Exercise 4. Use the fact that the ML-estimated bulk modulus of Ti4Mn3CaSb13 is 100 GPa.